ML estimates for known or invented materials (not simulated directly)

formula, space group, system, functional, remark, result
Al1 In2 P1 S3, Cm, -, ML-r2SCAN meta-GGA, -, optical dielectric constant calculated with r2SCAN 6.03
a-HfO2–WBa interface, -, -, ML-r2SCAN meta-GGA, a learned potential made the glass; this method failed a lab check, effective work function 3.29 eV
a-Ge12Si17Te71, -, -, ML-r2SCAN+D3, a learned potential made the glass, E_form 0.05 eV atom⁻¹
BaLa2P2Sb6, I4/mmm, -, ML-r2SCAN meta-GGA, -, bulk modulus B 50.3 GPa
amorphous Mg84Ge16 oxide, -, -, ML-r2SCAN meta-GGA, a learned potential made the glass, predicted Eg including tail states 3.37 eV
Pt1 S2, P-3m1, "Cl_S center, at the defect's most favorable μ limit", ML-r2SCAN+rVV10 with HSE06 band edges, further charges may be stable, formation energy (EF = Eg/2) 1.33 eV
Be1 I6 Sc1, C2, -, ML-r2SCAN+U+rVV10, -, enthalpy of formation -0.88 eV atom⁻¹
As3 Se8 Tl1, P1, -, ML-r2SCAN meta-GGA, -, bulk modulus B 12.1 GPa